Surrogate-model predictions

At the ML-HSE06 level, the Co_i-N_i complex in ZnTe [F-43m] shows a binding energy for E_F pinned at the valence band's top of 0.27 eV.

According to estimated HSE06, the Ti_B-O_i pair in BN [F-43m] has a binding energy (positive if they attract) (between neutral defects) of 1.45 eV.

According to ML-predicted HSE06, a nearest-neighbor pair of Ga on the N site and substitutional Ga on the Al sublattice in wurtzite AlN has a binding energy for Ga_Al(0) + Ga_N(+1) → Ga_Al–Ga_N(+1) of 0.41 eV.

At the ML-estimated HSE06 level, In at a site normally held by Si in the first coordination shell of one N atom in an interstitial position in silicon shows a binding energy evaluated at mid-gap of 1.02 eV.

At the ML-HSE06 level, the +3 state of mobile interstitial Ta in WSe2 (bulk 2H) shows a rate-limiting migration barrier of 1.63 eV.

According to estimated HSE06, In on Ga's site next to Na on Ga's site in zinc-blende GaAs has a fixed-charge binding energy (q = -2) of -0.05 eV.

At the ML-HSE06 level, a complex of Mo occupying one Hf site and the Lu_Hf substitutional defect at nearest-neighbour separation in polar orthorhombic HfO2 [Pca21] (remark: shallow levels aren't counted) shows an energy of the -5/-7 transition above the valence band top of 6.03 eV.

At the ML-predicted HSE06 level, an oxygen vacancy paired with the vanadium interstitial in cubic diindium trioxide shows a pairing energy for V_O^2+ + vanadium_i^3+ -> (V_O-vanadium_i)^5+ (> 0 is attractive) of -1.62 eV.

At the estimated HSE06 level, the V_Hf-V_Hf pair in HfZrO4 [Pc] (an ordered alloy) (remark: shallow levels aren't counted) shows a thermodynamic charge transition level (-6/-8) from the valence band of 2.57 eV.

According to ML-r2SCAN, the interstitial As atom in the +2 charge state in SiC [F-43m] (3C) has a migration energy of 2.8 eV.

According to ML-HSE06, Ba on the Si sublattice as a nearest neighbour of Al occupying one Si site in α-quartz SiO2 (remark: shallow levels aren't counted) has an energy of the -1/-2 transition below the conduction band bottom of 4.11 eV.

According to ML-estimated HSE06, an extra, interstitial Be atom next to interstitial Ga in wurtzite GaN (remark: shallow levels aren't counted) has a +5/+3 transition level relative to the CBM (downward) of 1.93 eV.

According to estimated HSE06, a Ge atom occupying a Si site next to substitutional Lu on the Si sublattice in beta-Si3N4 [P63/m] has a defect-pair binding energy for Ge_Si(-2) + Lu_Si(-1) → Ge_Si–Lu_Si(-3) of -0.59 eV.

At the ML-estimated HSE06 level, a complex of Hf in place of one Cu atom and a vacant O site in cuprite Cu2O shows a binding energy associated with Hf_Cu(0) + v_O(0) → Hf_Cu–v_O(0) of 0.32 eV.

According to ML-predicted r2SCAN, Ta_i in charge state +4 in ZrO2 (monoclinic) has a migration energy of 2.36 eV.

At the estimated HSE06 level, one F atom in an interstitial position directly beside W occupying one Ge site in alpha-quartz GeO2 [P3121] shows a binding energy (attraction positive) for W_Ge(+1) + F_i(-1) → W_Ge–F_i(0) of 1.37 eV.

At the ML-HSE06 level, the Y_Ti substitutional defect adjacent to F at a site normally held by O in tetragonal SrTiO3 shows a binding energy evaluated at mid-gap of -0.03 eV.

At the estimated HSE06 level, a nearest-neighbor pair of a chlorine atom at an interstitial site and a N_O substitution in MgO [Fm-3m] (remark: shallow levels aren't counted) shows a ε(+1/0) − E_V of 1.8 eV.

At the ML-HSE06 level, C on O's site next to interstitial N in cubic Y2O3 [Ia-3] (remark: shallow levels aren't counted) shows an energy of the +3/+1 transition above the valence band top of 3.08 eV.

At the ML-estimated HSE06 level, gold on the silicon site paired with interstitial carbon in zinc-blende SiGe [F-43m] (an ordered alloy) (remark: shallow levels aren't counted) shows a CBM-referenced depth of ε(-1/-2) of 0.08 eV.

At the ML-estimated r2SCAN level, iodine migration by the vacancy mechanism in Al2O3 [C2/m] (θ-phase, on O's site, paired with a vacancy of O, charge +3) shows a long-range migration barrier of 2.68 eV.

According to ML-HSE06, chromium on the carbon site beside substitutional aluminum on the carbon sublattice in cubic diamond (C) (remark: shallow levels aren't counted) has a E(0/-1) − E_VBM of 3.99 eV.

According to ML-predicted HSE06, the 1NN complex of an extra F atom between lattice sites with Cl occupying one O site in hafnon (HfSiO4) (remark: shallow levels aren't counted) has a transition level above valence band (+1/0) of 1.22 eV.

According to ML-HSE06, a Se atom occupying a P site beside substitutional Na on the Ga sublattice in cubic GaP (remark: shallow levels aren't counted) has a position of the 0/-1 level above the VBM of 0.25 eV.

At the estimated HSE06 level, a complex of C on the As site and a Sc_B substitution in zinc-blende BAs (remark: shallow levels aren't counted) shows a transition level above valence band (0/-1) of 0.18 eV.